* Ba3Sc2O5Cl2 [No. 139]: ML-r2SCAN+rVV10 effective hole mass 1.93 m_0
* Mg10Mn3O16 [No. 47]: ML-r2SCAN+U effective hole mass 4.5 m_0
* Al2(N3)3N [R-3m]: ML-r²SCAN effective hole mass 2.38 m_0
* ordered Cs0.8K1.2Sn2S3 [No. 4]: ML-r2SCAN+rVV10 effective hole mass 3.7 m_0